Compound  Space group  Theory  Remark  Predicted band gap [eV]
LiMnCrF<sub>6</sub>  P-31c  ML-DFT-HSE06  -  5.01
B<sub>22</sub>H<sub>26</sub>C<sub>16</sub>Cl<sub>2</sub>O<sub>3</sub>  P-1  ML-DFT-HSE06  -  4.50
In31MoTe16S32  Cm  ML-DFT-HSE06  -  1.61
PbSc<sub>2</sub>Se<sub>4</sub>  Fd-3m  ML-DFT-HSE06  -  1.80
Fr<sub>2</sub>NaInF<sub>6</sub>  Fm-3m  ML-DFT-HSE06  -  7.37
In<sub>6</sub>BSb<sub>2</sub>Se<sub>15</sub>  P4<sub>1</sub>  ML-DFT-HSE06  -  0.87
Cs<sub>6</sub>Mn<sub>2</sub>Cr<sub>2</sub>In<sub>4</sub>PtS<sub>18</sub>  P-1  ML-DFT-HSE06  -  1.40
BaTl<sub>7</sub>Cu<sub>7</sub>O<sub>8</sub>  P1  ML-DFT-HSE06  -  1.56
CuHg<sub>2</sub>InTe<sub>4</sub>  P222<sub>1</sub>  ML-DFT-HSE06  -  0.50
CsSm2Cr2AgSe7  Cmcm  ML-DFT-HSE06  4f levels left out  0.87
Nb<sub>2</sub>ZnCuAg<sub>2</sub>O<sub>8</sub>  P-6m2  ML-DFT-HSE06  -  2.27
RbZn<sub>2</sub>AsS<sub>4</sub>  Ama2  ML-DFT-HSE06  -  3.16
Ba<sub>6</sub>Sr<sub>6</sub>Cd<sub>3</sub>Cu<sub>3</sub>O<sub>14</sub>  P4/mmm  ML-DFT-HSE06  -  0.00
CdCaO<sub>2</sub>  Pmn2<sub>1</sub>  ML-GW (G0W0 from r²SCAN)  -  2.85
Sr2YNi2GaO7  Ima2  ML-DFT-HSE06  -  2.92
Tl8CrFe2Te8  P21/m  ML-DFT-HSE06  -  0.34
BaLa4Ni3Os4O24  P2/c  ML-DFT-HSE06  -  0.79
Mg<sub>3</sub>MnSe<sub>2</sub>O<sub>2</sub>  C2  ML-DFT-HSE06  -  2.90
Ba<sub>2</sub>YTi<sub>3</sub>O<sub>8</sub>  P4/mmm  ML-DFT-HSE06  -  0.00
MgGa<sub>2</sub>H<sub>2</sub>F<sub>6</sub>  P-3m1  ML-DFT-HSE06  -  7.09
TiZnC  P21/m  ML-DFT-HSE06  -  0.00
Ce<sub>4</sub>PNCl<sub>4</sub>F<sub>2</sub>  P-1  ML-DFT-HSE06  -  2.22
YAg<sub>2</sub>Ge<sub>2</sub>Sb<sub>2</sub>O<sub>12</sub>  C2/c  ML-DFT-HSE06  -  1.28
Ga<sub>3</sub>Hg<sub>2</sub>BAs<sub>7</sub>P  P4/n  ML-evGW0  -  1.21